Estimates, from a fitted model

For each compound: ML-estimated formation enthalpy [eV/atom]; ML-estimated room-temperature thermal conductivity [W/(m K)]; ML-estimated atomic volume [Å³]
InTeF: -1.39 1.79 24.4
EuMnSe2O8 (P43212): -1.74 2.01 13.80
NH4Cr(MoO4)2: -1.54 2.08 11.68
Fe3N2: -0.16 13.0 9.61
HfPd5: -0.58 32.3 15.34
CuIn: -0.07 78 17.74
Pb2Ni: -0.02 24.9 21.4
ZrGe: -0.92 16.2 18.64